Machine-learning estimates, not calculations

RbCl(100) (Fm-3m) deposited on PbF$_{4}$(001) (I4/mmm); ML-r2SCAN+rVV10; ideal work of separation (W$_{sep}$) 0.3 J/m^2
Fd-3m Ti2C(110) on I-42d AgInS2(101); ML-r2SCAN+rVV10 (remark: this method failed a lab check: work of separation); ideal work of separation (W$_{sep}$) 3.8 J/m^2
CuI(110) (F-43m) deposited on CaCN$_{2}$(01-12) (R-3m); ML-r2SCAN+rVV10; ideal work of separation (W$_{sep}$) 0.3 J/m^2
Rh(111) (Fm-3m) deposited on SnNb$_{2}$O$_{6}$(100) (C2/c); ML-r2SCAN+rVV10 (remark: this method failed a lab check: work of separation); ideal work of separation (W$_{sep}$) 1.4 J/m^2
NbGa$_{3}$(001) (I4/mmm) deposited on InF$_{3}$(0001) (R-3c); ML-r2SCAN+rVV10 (remark: this method failed a lab check: work of separation); ideal work of separation (W$_{sep}$) 1 J/m^2
Ti$_{2}$O(10-10) (P-3m1) deposited on CuSe$_{2}$(010) (Pnnm); ML-r2SCAN+rVV10; ideal work of separation (W$_{sep}$) 4.4 J/m^2
Pmmn Cu3Ge(100) on P63/m Nb3Se4(11-20); ML-r2SCAN+rVV10; ideal work of separation (W$_{sep}$) 1.1 J/m^2
P4/mmm NbRu(101) on I-42d CuPN2(101); ML-r2SCAN+rVV10 (remark: this method failed a lab check: work of separation); ideal work of separation (W$_{sep}$) 3.5 J/m^2
Y-terminated YB$_{2}$(11−21) covered by Y(0001); ML-r2SCAN+rVV10 (remark: this method has passed no lab check, and failed one on pairs that react); separation work 1.9 J/m^2
Pm-3m ZrRh3(100) on Pm-3m ScF3(110); ML-r2SCAN+rVV10 (remark: this method failed a lab check: work of separation); ideal work of separation (W$_{sep}$) 1.1 J/m^2
GaAs(110) (F-43m) deposited on InOF(100) (Fddd); ML-r2SCAN+rVV10; ideal work of separation (W$_{sep}$) 1.1 J/m^2
FeCo(110) (Pm-3m) deposited on BaPd(010) (Cmcm); ML-r2SCAN+rVV10; ideal work of separation (W$_{sep}$) 1.5 J/m^2
Al(100) (Fm-3m) deposited on TmOI(001) (P4/nmm); ML-r2SCAN+rVV10 (remark: this method failed a lab check: work of separation); ideal work of separation (W$_{sep}$) 0.3 J/m^2
Fm-3m NiSi2(111) on I-42d MgGeP2(110); ML-r2SCAN+rVV10 (remark: this method failed a lab check: work of separation); ideal work of separation (W$_{sep}$) 1.3 J/m^2
Li$_{3}$N(10-10) (P6/mmm) deposited on YNiSb(110) (F-43m); ML-r2SCAN+rVV10; ideal work of separation (W$_{sep}$) 1.3 J/m^2
P63/mmc Be(10-11) on Fd-3m Ge(111); ML-r2SCAN+rVV10 (remark: this method failed a lab check: work of separation); ideal work of separation (W$_{sep}$) 2 J/m^2
Na(110) (Im-3m) deposited on Bi$_{2}$Sn$_{2}$O$_{7}$(110) (Fd-3m); ML-r2SCAN+rVV10 (remark: this method failed a lab check: work of separation); ideal work of separation (W$_{sep}$) 1.5 J/m^2
Bi(0001) (R-3m) deposited on YSi$_{2}$(101) (I4$_{1}$/amd); ML-r2SCAN+rVV10; ideal work of separation (W$_{sep}$) 0.7 J/m^2
MgCO$_{3}$(10−14) covered by Cd(0001); ML-r2SCAN+rVV10 (remark: this method failed a lab check: a work of adhesion's change between two substrates); separation work 0.4 J/m^2
Ni$_{3}$P(110) (I-4) deposited on Mg$_{3}$NF$_{3}$(100) (Pm-3m); ML-r2SCAN+rVV10 (remark: this method failed a lab check: work of separation); ideal work of separation (W$_{sep}$) 1.4 J/m^2
WB(110) covered by Zr(0001); ML-r2SCAN+rVV10 (remark: this method has passed no lab check, and failed one on pairs that react); separation work 4.6 J/m^2
FeAs$_{2}$(010) (Pnnm) deposited on La$_{2}$Hf$_{2}$O$_{7}$(110) (Fd-3m); ML-r2SCAN+rVV10; ideal work of separation (W$_{sep}$) 0.5 J/m^2
Pnnm Zr2Se(010) on I-42d CuInS2(101); ML-r2SCAN+rVV10 (remark: this method failed a lab check: work of separation); ideal work of separation (W$_{sep}$) 2.3 J/m^2
NbTe$_{2}$(10-1) (C2/m) deposited on TaC(100) (Fm-3m); ML-r2SCAN+rVV10; ideal work of separation (W$_{sep}$) 0.7 J/m^2